| crystal | symmetry | system | method | result |
|---|---|---|---|---|
| monoclinic CaO4Y2 | C2/m | evaluated at temperature T = 300 K | ML-r²SCAN | phonon thermal diffusivity D_ph 2.53 mm²/s |
| YLuCClF | R-3m | - | ML-r2SCAN+rVV10 | Θ_D from the first moment of the phonon DOS 474 K |
| tetragonal CuHg2O4Sb | I-4 | - | ML-r²SCAN | F_vib including zero-point energy at 600 K -139 meV/atom |
| monoclinic Al3CaInNO6 | C2/m | - | ML-r²SCAN | cohesive energy per atom 5.74 eV/atom |